Estimates only: a machine-learned model predicted what each named method would give, and no value below is a calculation or measurement. Some random noise has been added.

In the case of a dopant-vacancy complex of composition S3MgV in Si (Fd-3m) (remark: all defects neutral), the total vacancy-dopant binding energy from ML-predicted HSE06 is 10.2 eV.
The neutral binding energy (referenced to the two isolated neutral defects, positive if pairing is favoured) that ML-predicted HSE06 assigns to a defect pair in rock-salt MgO with interstitial Ni next to the B_i defect is about 3.4 eV.
If you need the pair stabilization energy (energy saved by combining two neutral defects into a neutral complex) for an extra Co atom between lattice sites and C at a site normally held by O on neighbouring sites in β-Ga2O3, ML-predicted HSE06 gives 2.82 eV.
Estimated interfacial dopant segregation energy for the Ti interstitial at the boundary between SiGe(001) and a film of Rh2Ge (Co2Si type) (remark: an idealized interface) (ML-predicted r2SCAN): -1.4 eV.
If ML-predicted HSE06 is used for the 1NN complex of the Ru-on-Ge substitution with the Ti_Ge substitutional defect in Ge, the resulting association energy (energy released on pairing, with all species neutral) is about 1.1 eV.
For the binding energy (neutral pair relative to its separate neutral parts, positive if bound) for Cu2O (Pn-3m) with the H_i defect sitting right next to W at a site normally held by Cu, the ML-predicted HSE06 value is 2.2 eV.
The ML-predicted HSE06 value of the defect-defect binding energy for a defect pair in BN (P63/mmc) with the Zn-on-B substitution next to Mg on the B sublattice (remark: all defects neutral) is 1.1 eV.
If ML-predicted r2SCAN is used for Pt(111) bonded to Al2O3(11-20) (corundum structure) with Mg at a coverage of 0.64 ML in between (remark: not checked against measurements), the resulting film-substrate work of separation (including relaxation, with the impurity remaining on the surface where it is more stable) is 0.85 J/m2.
The work of separation obtained with ML-predicted r2SCAN for the RuAl(110)-on-fluorite-type CaF2(110) interface carrying a sheet density of 1.2e15 H atoms per cm² (remark: not checked against measurements) is 0.4 J/m².
Using ML-predicted r2SCAN+rVV10, we find that the relaxed work of separation for Au(111) in contact with RuO2(110) (rutile structure) across an interface containing 1/2 ML of Cl (remark: this method has passed no lab check, and failed one on pairs that react) is 1.0 J/m2.
We consider monolayer WS2 with an adsorbed F atom sitting right next to the Mn_W substitutional defect, for which the ML-predicted HSE06 pair binding energy (neutral charge states, negative if unbound) is 1.47 eV.
Using ML-predicted HSE06, we find that the pair binding energy (energy of the isolated neutral defects minus that of the neutral pair) for Ga occupying one Te site as a nearest neighbour of a vacant Te site in monolayer MoTe2 is 0.4 eV.
